Approximate values: calculated results with some random noise added.

With the approximate r²SCAN functional, the E(impurity at interface) − E(impurity in bulk Ge) for Te in place of Ge at the interface of GaAs on Ge(110) (1.46×10¹⁴ per cm²) works out to about -0.15 eV.
The E(impurity at interface) − E(impurity in bulk Ge) for substitutional Tl on Ge or Si sites at the Ge/Si(001) interface (0.84×10¹⁴ cm⁻²), according to approximate r²SCAN, is about 0.05 eV.
Approximate HSE06 | substitutional Sb on Ge or Si sites at the Si0.5Ge0.5/Ge(001) interface (1.55×10¹⁴ cm⁻²) (remark: the alloy is an ordered stand-in) | E(impurity at interface) − E(impurity in bulk Ge) | about -0.14 eV
For reference, the approximate HSE06 E(impurity at interface) − E(impurity in bulk Ge) for substitutional Ga on Ge or Si sites at the Ge/Si0.25Ge0.75(001) interface (1.59×10¹⁴ cm⁻²) (remark: the alloy is an ordered stand-in) is about 0.02 eV.
The approximate r²SCAN result for the E(impurity at interface) − E(impurity in bulk Si) of the Ge/Si(111) heterojunction with H incorporated interstitially at the interface (1.95×10¹⁴ cm⁻²) is -0.1 eV.
